Compound & Space group & Case & Method & Remark & Result \\
\hline
glassy W$_{0.51}$Te$_{0.33}$Sb$_{0.16}$ & - & - & ML-r²SCAN+rVV10 & a learned potential made the glass & Young's modulus 58 GPa \\
NaSr$_5$GeFe$_5$ & P$\bar{1}$ & - & ML-DFT-r2SCAN & - & formation energy 0.1 eV/atom \\
Ba$_2$SiO$_4$ & P4/mmm & - & ML-DFT-HSE06 & - & estimated band gap 4.9 eV \\
PdLa$_6$Te$_5$ (10$\bar{1}$) surface & C2/m & - & ML-r²SCAN+rVV10 & - & surface energy 0.7 J/m2 \\
NiZn on AlSb(110) & - & - & ML-r²SCAN with HSE06 band edges & this method failed a lab check & electron barrier 0.9 eV \\
Y$_3$Al$_4$Si$_4$Pd$_{12}$ & Pnma & - & ML-DFT-r2SCAN & - & shear modulus 58 GPa \\
Al & P6$_3$/mmc & dilute solid solution of manganese & ML-DFT-r2SCAN & - & heat of solution from its element -0.5 eV \\
Zr in hcp Co at 800 K & - & - & ML-DFT-r2SCAN & - & free energy of segregation to grain boundaries -0.9 eV \\
ZrLi$_3$O$_4$ & Pmmn & - & ML-DFT-r2SCAN & - & estimated band gap 0.2 eV \\
Ti$_3$Bi$_6$TeO$_{18}$ & P1 & C$_\text{O}$ center & ML-r²SCAN with HSE06 band edges & further charges may be stable & transition level above valence band (+1/0) 2.7 eV \\
Na$_2$Rb$_3$CsAs$_2$ & P3m1 & - & ML-DFT-HSE06 & - & estimated band gap 0.7 eV \\
single-layer WSi$_2$N$_4$/Cr(110) & - & - & ML-r²SCAN+rVV10 with HSE06 band edges & this method failed a lab check & electron barrier 0.4 eV \\